Compound	Space group	Theory	Remark	Estimated band gap [eV]
Ag6Au3Cu3In2Y3	P21/c, monoclinic	ML-r2SCAN	-	0.00
CuGeSi3As3	R3m	ML-r2SCAN	-	0.00
Mn3RuInZn5	P3m1	ML-r2SCAN+rVV10	-	0.00
Cu3HfNaO6Sn	C2, monoclinic	ML-r2SCAN	-	1.63
ZrTiSb6O12	P31m	ML-r2SCAN+U+rVV10	-	2.31
Cl4LiY	P21/c, monoclinic	ML-r2SCAN	-	4.93
Al9Ho3Mg2Pt5	P42/mnm, tetragonal	ML-r2SCAN	4f levels left out	0.00
Y7Ti5Fe7SiGe7	P2/m	ML-r2SCAN	-	0.00
Sr2GaIrO6	Fm-3m	ML-r2SCAN	-	0.00
Ag2Ba2CoO2Se2	I4/mmm, tetragonal	ML-r2SCAN	-	0.86
As2Be3F3SbSr3	P-1, triclinic	ML-r2SCAN	-	1.33
Al8Ba3O16Sr	P-31m, trigonal	ML-r2SCAN	-	4.74
Na2AuHf7	P4mm	ML-r2SCAN+rVV10	-	0.00
Nd4GeSe3	I4/mmm	ML-r2SCAN	4f levels left out	0.00
GaHf3Zr2	Cmmm, orthorhombic	ML-r2SCAN	-	0.00
Ti4YZn3	P4/mmm, tetragonal	ML-r2SCAN	-	0.00
Ag2Ca3Ce2Cu2	Cmce, orthorhombic	ML-r2SCAN	-	0.00
Zr5As3P	P63/mcm	ML-r2SCAN	-	0.00
W19S36	R3	ML-r2SCAN+rVV10	-	1.05
BaF6Ru	R-3m, rhombohedral	ML-r2SCAN	-	0.61
Nb2O12Sr4TiW	I4/mmm, tetragonal	ML-r2SCAN	-	0.00
AsMoN	Pnnm, orthorhombic	ML-r2SCAN	-	0.00
RhSi4Zr4	C2/m, monoclinic	ML-r2SCAN	-	0.00
SrCdBiH	P4/nmm	ML-r2SCAN	-	0.51
Ba3CMn5Sr3	R-3m, rhombohedral	ML-r2SCAN	-	0.00
AlNa2S4Zn	Amm2, orthorhombic	ML-r2SCAN	-	0.74
Ni12Pd3Zn	P4/mmm, tetragonal	ML-r2SCAN	-	0.00
ordered Sc0.4Ga0.6N	Pmn21, orthorhombic	ML-r2SCAN	-	1.69
Hg2K2MgS4	Pbcn, orthorhombic	ML-r2SCAN+rVV10	-	2.44
Ca2CuSn	Amm2	ML-r2SCAN	-	0.00
CaFe8As24	Pm-3	ML-r2SCAN+rVV10	-	0.00
Au5InO9	P-3, trigonal	ML-r2SCAN+rVV10	-	1.36